Estimates, from a fitted model

Each compound, then its ML-estimated formation enthalpy [eV per atom]
MgCa3Li3SiAs5: -0.94
OSb3: -0.51
Pd2Nb: -0.37
monoclinic Si6P5Se (No. 12): -0.35
Li7MgVZn3S10: -1.25
Al2TiO6Cs2: -3.03
CrBr2O2: -1.17
TlSe2: -0.20
Er2Cd5: -0.34
Lu3In: -0.39
Ni0.62Zn0.38O: -1.45
Ti2Y3: -0.07
BSi2: -0.03
SeBr2: -0.21
NBr3: 0.20
Ni6Pr: -0.23
AlRhO3: -2.16
Ti2ZrAs2O9: -2.65
orthorhombic YTbS3 (No. 62): -2.36
KAsPb2Cl10: -1.14
BiNaTl2F6: -2.22
GaI4Rb: -1.01
SbS0.76Se0.24I: -0.31
Ni6Fe7: -0.05